Neural-network predictions (not simulated directly).

hexagonal Co1 Mo1 P1 (P-62m), (11-21) facet by ML-r2SCAN meta-GGA -> energy of adsorption of CO (r²SCAN meta-GGA) -2.37 eV
cubic Pd1 Sc3 (Pm-3n), (221) facet by ML-RPBE -> RPBE adsorption energy of H -1.01 eV
triclinic Ag5 Cd4 Li1 (P-1), (02-1) facet by an ML model of the study of adsorption in HSE06+D4 (starting from r2SCAN's structures) -> HSE06+D4 adsorption energy of hydrogen 0.02 eV
orthorhombic C1 O1 Sb2 (Pna21), (100) facet by an ML model of the study of adsorption in HSE06 (starting from r2SCAN's structures) -> E_ads of CO (HSE06) -0.12 eV
rhombohedral cobalt monogermanide (R-3m), (01-12) facet by ML-BEEF-vdW, on RPBE's structures -> energy of adsorption E_ad of hydrogen at the BEEF-vdW level -0.26 eV
tetragonal Ni1 Pt4 (I4/m), (001) facet by ML-RPBE -> ΔE_ads(OH) at the RPBE level 0.65 eV
monoclinic H6C5 (P2/m), (101) facet by ML-RPBE -> RPBE adsorption energy of H 1.05 eV
tetragonal Np4 Pu1 S10 (I4/m), (110) facet by an ML model of the study of adsorption in HSE06 (starting from r2SCAN's structures) -> energy of sulfur adsorption with the Heyd–Scuseria–Ernzerhof (HSE06) functional 0.42 eV
triclinic Ca2 Mo1 O6 Ti1 (P-1), (1-21) facet by ML-r2SCAN meta-GGA -> energy of adsorption of CH3 (r²SCAN meta-GGA) 0.18 eV
Ba4Zn13In8Pt3 (Amm2), (111) surface by ML-RPBE -> RPBE adsorption energy of N 0.30 eV
rhombohedral Mg1 Sc2 Te4 (R-3m), (0001) facet by ML-RPBE -> ΔE_ads(CO) at the RPBE level -0.05 eV
monoclinic Li1 O3 Re1 (P2/c), (010) facet by ML-RPBE -> RPBE adsorption energy of N 0.88 eV
Gd3AsO6 (Pcca), (011) surface by an ML model of the study of adsorption in HSE06 (starting from r2SCAN's structures) -> energy of hydrogen adsorption with the Heyd–Scuseria–Ernzerhof (HSE06) functional 0.67 eV
tetragonal Mn1 Nd1 Rh1 Si2 (I-4m2), (001) facet by ML-RPBE -> RPBE adsorption energy of O -1.61 eV
orthorhombic Ge1 Mg2 N4 Sn1 (Pmn21), (010) facet by ML-r2SCAN meta-GGA -> hydrogen adsorption energy calculated with the r²SCAN functional -0.55 eV
cubic B12 Ba1 La1 (Fm-3m), (100) facet by ML-RPBE -> RPBE adsorption energy of O -1.90 eV